Properties predicted by machine learning for possibly hypothetical materials (not simulated directly).

According to ML-DFT-r2SCAN, a neutral missing S atom (v_S) in potassium zinc zirconium sulfide (K₂Zn₂ZrS₅) (No. 36) (S-rich conditions) has an E_form of 2.8 eV.
According to ML-DFT-r2SCAN, a neutral missing Ga atom (v_Ga) in RuGa intermetallic (No. 221) (Ga-rich conditions) has an E_form of 2.8 eV.
At the ML-DFT-r2SCAN level, a neutral missing Si atom (v_Si) in holmium platinum silicide (HoPt₂Si₂) (No. 129) (Si-rich conditions) shows an E_form of 1.1 eV.
According to ML-DFT-r2SCAN, a neutral missing Ni atom (v_Ni) in lithium nickel mercury germanide (LiNi₂Hg₂Ge₃) (No. 194) (Ni-rich conditions) has an E_form of 1.0 eV.
According to ML-DFT-r2SCAN, a neutral missing Ag atom (v_Ag) in Ag4 Cd6 In7 Li3 S20 (No. 82) (Ag-rich conditions) has an E_form of 1.4 eV.
According to ML-DFT-r2SCAN, a neutral missing N atom (v_N) in As1 Hf1 N1 Ra1 (No. 129) (N-rich conditions) has an E_form of 3.8 eV.
According to ML-DFT-r2SCAN, a neutral missing Mg atom (v_Mg) in MgAl₅ intermetallic (No. 1) (Mg-rich conditions) has an E_form of 0.6 eV.
According to ML-DFT-r2SCAN, a neutral missing La atom (v_La) in As4 Ge2 La3 Pt2 (No. 12) (La-rich conditions) has an E_form of 5.5 eV.
According to ML-DFT-r2SCAN, a neutral missing O atom (v_O) in Nb1 O6 Rb1 Te1 (No. 91) (O-rich conditions) has an E_form of 2.3 eV.
According to ML-DFT-r2SCAN, a neutral missing O atom (v_O) in O10 Pb1 Sc2 Si3 (No. 11) (O-rich conditions) has an E_form of 5.6 eV.
At the ML-DFT-r2SCAN level, a neutral missing Cu atom (v_Cu) in lanthanum copper germanide (La₂CuGe₃) (No. 25) (Cu-rich conditions) shows an E_form of 0.5 eV.
According to ML-DFT-r2SCAN, a neutral missing N atom (v_N) in Ge2 N3 Zn1 (No. 164) (N-rich conditions) has an E_form of 1.0 eV.
At the ML-DFT-r2SCAN level, a neutral missing O atom (v_O) in lanthanum nickel oxide (LaNiO₃) (No. 62) (O-rich conditions) shows an E_form of 2.2 eV.
According to ML-DFT-r2SCAN, a neutral missing S atom (v_S) in mercury cadmium zinc sulfide (Hg₅CdZn₂S₈) (No. 111) (S-rich conditions) has an E_form of 1.4 eV.
According to ML-DFT-r2SCAN, a neutral missing S atom (v_S) in barium zinc aluminum sulfide (BaZnAl₂S₅) (No. 4) (S-rich conditions) has an E_form of 3.3 eV.
At the ML-DFT-r2SCAN level, a neutral missing Cu atom (v_Cu) in copper chromium oxide (Cu₈CrO₆) (No. 185) (Cu-rich conditions) shows an E_form of 0.3 eV.